Estimates, from a fitted model

For each compound: ML-estimated band gap energy [eV]; ML-estimated linear thermal expansion coefficient [10⁻⁶/K]; ML-estimated melting temperature [kelvin]; ML-estimated nanoindentation hardness [GPa]; ML-estimated atomic volume [Å³/atom]
KPrC2O6 5.80 21.5 1200 3.08 13.16
Cd3As0.6P1.4 (space group P42/nmc) 0.36 12.9 1100 2.06 23.9
Li2Fe6TeSe6S3 0.58 16.1 1100 1.95 20.5
Bi2Se2.26Te0.74 0.26 14.5 940 1.13 29.8
rhombohedral BaAl2Bi2O7 (space group R32, No. 155) 3.69 5.9 1500 4.97 16.87
Sm2Si3.5Fe0.5O3.5P2.5 1.10 8.2 1700 9.1 16.23
Li2Mn(OCs)6 1.55 24.1 940 2.06 22.3
TmV2LaO8 3.44 4.7 1900 5.9 13.83
Fe0.7Zn0.3F2 5.33 11.8 1300 3.07 11.96
TaAsSe4 0.96 14.3 1000 1.68 23.9
RbEuSiO4 3.43 11.3 1700 6.7 15.02
K6Ge2Se2S3 2.45 27.9 920 0.95 30.5
Cu3MgTa2O9 2.52 7.7 1700 8.9 11.22
Hg6BN3 1.16 20.6 640 1.40 18.88
LiSc5S8 2.15 11.4 1800 4.19 20.3
KCuGeBiS5 1.54 16.0 980 1.92 23.6
Ag2HfF2(SeO3)2 3.20 17.0 870 2.67 14.08
Sr3CaRhS6 1.55 14.5 1500 3.37 23.1
Ga2CuS2.625Se0.875 2.20 8.7 1300 3.92 20.3
NdPSe4 (space group P-1) 1.98 13.3 1200 1.90 27.1
BaY2Se4 2.29 12.5 1800 2.53 28.4
Cu0.9Ag0.1SbSe2 1.04 12.8 790 1.72 23.8
La0.2Pr0.8SI 2.69 18.5 1500 1.84 30.8
Ba2MgMoS0.6O5.4 2.13 11.7 1700 7.6 14.77